- Li2IrSn (P63/mmc), (10-10) surface: ML-r2SCAN meta-GGA work function 3.22 eV
- VMnPd2 (P4/mmm), (103) surface: ML-r2SCAN meta-GGA work function 4.34 eV
- La3U3Fe4C10 (P-3), (01-11) surface: ML-r2SCAN meta-GGA work function 2.83 eV
- (010)-oriented Y7Ga3Zr2 surface (No. 65): ML-r2SCAN meta-GGA work function 3.10 eV
- (110)-oriented Fe2TiZn surface (No. 225): ML-r2SCAN meta-GGA work function 4.45 eV
- (112)-oriented BaInAs surface (No. 129): ML-r2SCAN+rVV10 work function 3.17 eV
- (10-13)-oriented CaZr3SiN2 surface (No. 164): ML-r2SCAN meta-GGA work function 3.16 eV
- (0001)-oriented CsHfSe2 surface (No. 164): ML-r2SCAN+rVV10 work function 2.29 eV
- (010)-oriented NaHf3N4 surface (No. 65): ML-r2SCAN meta-GGA work function 1.91 eV
- (310)-oriented Ti5Se4 surface (No. 87): ML-r2SCAN meta-GGA work function 3.57 eV
- (10-11)-oriented Ga2CrSe4 surface (No. 164): ML-r2SCAN+rVV10 work function 4.52 eV
- (10-10)-oriented trigonal PtBi2 surface (No. 157): ML-r2SCAN meta-GGA work function 4.08 eV
- (210)-oriented ScBe13 surface (No. 226): ML-r2SCAN meta-GGA work function 4.27 eV
- (105)-oriented CePdGe2 surface (No. 71): ML-r2SCAN meta-GGA work function 3.73 eV
- (100)-oriented ZrMnAl surface (No. 38): ML-r2SCAN meta-GGA work function 4.00 eV
- (10-12)-oriented Sr3Zr9Bi3S surface (No. 194): ML-r2SCAN meta-GGA work function 3.12 eV
- (012)-oriented Fe6Co12Ir3O surface (No. 6): ML-r2SCAN meta-GGA work function 4.80 eV
- (100)-oriented HfNb2Ga2 surface (No. 127): ML-r2SCAN meta-GGA work function 3.98 eV
- (11-20)-oriented Rh2Ga2Sb surface (No. 194): ML-r2SCAN meta-GGA work function 4.64 eV
- (100)-oriented Zr8GeC4 surface (No. 87): ML-r2SCAN meta-GGA work function 3.32 eV
- NbV3Fe6Ni2 (R-3m), (10-14) surface: ML-r2SCAN meta-GGA work function 4.09 eV
- Re7Ir (I4/mmm), (001) surface: ML-r2SCAN meta-GGA work function 4.74 eV
- (001)-oriented Ta2TiTe6 surface (No. 25): ML-r2SCAN+rVV10 work function 4.96 eV
- (0001)-oriented Ca8AlSi2 surface (No. 164): ML-r2SCAN meta-GGA work function 2.69 eV